Q: What does ML-r²SCAN with HSE06 band edges give for a Rh self-interstitial in Rh4Al2O9 (rhodium aluminum oxide) in #14 (remark: further charges may be stable)?
A: The acceptor level (0/1-) above Ev is 2.47 eV.

Task: estimate the ML-HSE06 hybrid DFT result for Ti on Al's site in BaAlSiO4F in C2/c (remark: further charges may be stable).
Answer: acceptor level (0/1-) above Ev 5.90 eV

Task: estimate the ML-r²SCAN with HSE06 band edges result for N on Se's site in Ag2Ga2Se3Te in C2 (remark: further charges may be stable).
Answer: acceptor level (0/1-) above Ev 0.06 eV

Q: What does ML-HSE06 hybrid DFT give for a substitutional Ga impurity at the Se site in CuBSe2 in #122 (remark: further charges may be stable)?
A: The acceptor level (0/1-) above Ev is 1.10 eV.

Task: estimate the ML-HSE06 hybrid DFT result for an Ag vacancy defect in Ag2CdGeSe3S in #8 (remark: further charges may be stable).
Answer: acceptor level (0/1-) above Ev 0.06 eV

Q: What does ML-r²SCAN with HSE06 band edges give for a substitutional Cl impurity at the O site in CdZn4O5 (cadmium zinc oxide) in #119 (remark: further charges may be stable)?
A: The acceptor level (0/1-) above Ev is 2.39 eV.

Q: What does ML-r²SCAN+rVV10 with HSE06 band edges give for Cr on Cd's site in CdTe in F-43m (remark: further charges may be stable)?
A: The acceptor level (0/1-) above Ev is 1.31 eV.

Task: estimate the ML-HSE06 hybrid DFT result for Mg on Ga's site in Ga2Te3 in Cc (remark: further charges may be stable).
Answer: acceptor level (0/1-) above Ev 0.05 eV